# Surrogate-model predictions for possibly hypothetical materials

Au (111)/BaF$_2$ (110) (fluorite structure) stack
functional: ML-r2SCAN+rVV10
remark: this method failed a lab check
work of adhesion (capped at twice the metal surface energy): 0.400 J/m²

Ni (001)/TiSi-terminated Ti$_5$Si$_3$ (10−11) (Mn5Si3 structure) stack
functional: ML-r2SCAN+rVV10
remark: this method failed a lab check
work of adhesion (capped at twice the metal surface energy): 4.43 J/m²

Co (0001)/SiO$_2$ (110) (rutile structure) stack
functional: ML-r2SCAN+rVV10
remark: this method failed a lab check
work of adhesion (capped at twice the metal surface energy): 1.17 J/m²

Cd (0001)/OsO$_2$ (101) (rutile structure) stack
functional: ML-r2SCAN+rVV10
remark: this method failed a lab check
work of adhesion (capped at twice the metal surface energy): 0.94 J/m²

Ta(110) on TaN(11−20) (ε-TaN structure)
functional: ML-r2SCAN+rVV10
remark: this method failed a lab check
work of adhesion (capped at twice the metal surface energy): 3.97 J/m²

CuZn (110)/Al$_2$O$_3$ (01−12) (corundum structure) stack
functional: ML-r2SCAN+rVV10
remark: this method failed a lab check
work of adhesion (capped at twice the metal surface energy): 1.02 J/m²

Mo (110)/Sr-terminated SrVO$_3$ (001) (cubic perovskite structure) stack
functional: ML-r2SCAN+rVV10
remark: this method failed a lab check
work of adhesion (capped at twice the metal surface energy): 1.28 J/m²

Pt$_3$Sn (111)/Ti$_2$N (101) (anti-rutile structure) stack
functional: ML-r2SCAN+rVV10
remark: this method failed a lab check
work of adhesion (capped at twice the metal surface energy): 3.32 J/m²

Sb (0001)/TaC (001) (rock salt structure) stack
functional: ML-r2SCAN+rVV10
remark: this method failed a lab check
work of adhesion (capped at twice the metal surface energy): 0.60 J/m²

AgMg (110)/MgB-terminated MgB$_2$ (10−14) (aluminium diboride structure) stack
functional: ML-r2SCAN+rVV10
remark: this method failed a lab check
work of adhesion (capped at twice the metal surface energy): 1.73 J/m²

CuPd(110) on SiO2(100) (rutile structure)
functional: ML-r2SCAN+rVV10
remark: this method failed a lab check
work of adhesion (capped at twice the metal surface energy): 0.440 J/m²

Ba(110) on N-ended MoN(11−20) (δ-MoN structure)
functional: ML-r2SCAN+rVV10
remark: this method failed a lab check
work of adhesion (capped at twice the metal surface energy): 0.76 J/m²